Estimated by a model fitted to DFT

At the ML-HSE06 level, B on Ga's site next to interstitial C in wurtzite GaN [P63mc] shows a binding energy (positive if they attract) (between neutral defects) of 1.73 eV.